These calculated values have been blurred a little, so none is exact

We ran approximate HSE06 on the N-on-O substitution as a nearest neighbour of an empty O lattice site in theta-Al2O3 (remark: a lower state of N_O–v_O(+2) may be missing) and found that its +2/+1 level, VBM-referenced is 0.91 eV.

We ran approximate HSE06 on F at an interstitial site in the first coordination shell of a single Nb atom replacing Zr in m-ZrO2 (remark: Nb_Zr–F_i can rearrange into a lower defect) and found that its thermodynamic -1/-2 level above the valence band is 4.68 eV.

When a single Al atom replacing Zr next to the Ti_Hf substitutional defect in HfZrO4 (space group Pc) (an ordered alloy) is calculated with approximate HSE06, the location of ε(0/-1) above the valence band edge is 1.36 eV.

When Bi on Si's site in diamond cubic Si is calculated with approximate HSE06, the E(+1/0) − E_VBM is 1.23 eV.

When H at an interstitial site with a single N atom replacing O as its nearest neighbour in beta-Ga2O3 (space group C2/m) is calculated with approximate HSE06 (remark: N_O–H_i(+5) may not be converged), the +5/+3 level relative to the VBM is 0.27 eV.

When the Ge_Si-O_i pair in 4H-SiC is calculated with approximate HSE06 (remark: at or just beyond a band edge in HSE06), the E(+2/+1) − E_VBM is -0.44 eV.

We ran approximate HSE06 on an extra O atom between lattice sites and the H_i defect side by side in α-quartz SiO2 (space group P3221) (remark: H_i–O_i(-3) may not be converged; at or just beyond a band edge in HSE06) and found that its -1/-3 ionization level above the VBM is 7.34 eV.

We ran approximate HSE06 on a nearest-neighbor pair of W replacing a Hf atom and S substituting for O in monoclinic HfO2 (space group P21/c) (remark: a level of S_O–W_Hf may be missing) and found that its transition level above valence band (+2/+1) is 2.58 eV.

When In on the Ga sublattice in the first coordination shell of Cd occupying one Ga site in wurtzite GaN is calculated with approximate HSE06, the E(+1/0) − E_VBM is -0.15 eV.

When the O_N substitutional defect directly beside a single O atom replacing N in orthorhombic Si2N2O is calculated with approximate HSE06 (remark: the host may rearrange around O_N–O_N(0)), the transition level above valence band (+2/0) is 2.85 eV.

We ran approximate HSE06 on a complex of magnesium substituting for aluminum and a vacancy on the lanthanum site in rhombohedral LaAlO3 (space group R-3c) (remark: the host may rearrange around Mg_Al–v_La(+1); a lower state of Mg_Al–v_La(+1) may be missing; the host may rearrange around Mg_Al–v_La(0)) and found that its E(+1/0) − E_VBM is 0.74 eV.

When a Be_B substitution paired with a vacancy on the N site in bulk hexagonal BN is calculated with approximate HSE06, the transition level above valence band (-1/-2) is 5.22 eV.

We ran approximate HSE06 on Ga substituting for As and a single Sn atom replacing Ga on neighbouring sites in zinc-blende GaAs (space group F-43m) (remark: Ga_As–Sn_Ga(0) can rearrange into a lower defect; Ga_As–Sn_Ga(-1) can rearrange into a lower defect) and found that its transition level above valence band (0/-1) is 0.46 eV.

We ran approximate HSE06 on As replacing a B atom beside As in place of one B atom in zinc-blende BAs and found that its E(+1/0) − E_VBM is 0.76 eV.

We ran approximate HSE06 on Be replacing an In atom paired with P replacing an In atom in cubic InP (space group F-43m) and found that its +1/0 level relative to the VBM is 1.46 eV.

We ran approximate HSE06 on Zr on In's site next to a vacancy of In in c-In2O3 (remark: the host may rearrange around Zr_In–v_In(+1)) and found that its +1/-2 ionization level above the VBM is 2.34 eV.